Calculated results with some random noise added

Q: What does approximate HSE06 give for O-site C neighboring Hf-site Ti in monoclinic hafnium dioxide (remark: some electrons of C_O–Ti_Hf(-3) may be the host's own)?
A: The E_b for (C_O-Ti_Hf)³⁻ formed from C_O²⁻ + Ti_Hf¹⁻ (energy released on pairing) is -0.52 eV.

Q: What does approximate HSE06 give for C on Si's site next to O on C's site in 4H-SiC (space group P63mc)?
A: The E_b for neutral defects (energy released on pairing) is 2.05 eV.